Machine-learning estimates, not calculations

formula & case & method & complex binding energy for (Cd_Hf–K_Hf)^-5 from Cd_Hf^-2 + K_Hf^-3 (isolated defects minus complex) [eV] \\
\hline
monoclinic HfO2 & (Cd_Hf–K_Hf) defect complex & estimated HSE06 hybrid DFT & -0.93 \\